Surrogate-model predictions

{"formula": "ferroelectric orthorhombic HfO2", "case": "F_i–P_O center", "xc": "ML-estimated HSE06", "remark": "shallow levels aren't counted", "charge-state transition level (+2/0) referenced to the VBM [eV]": 2.64}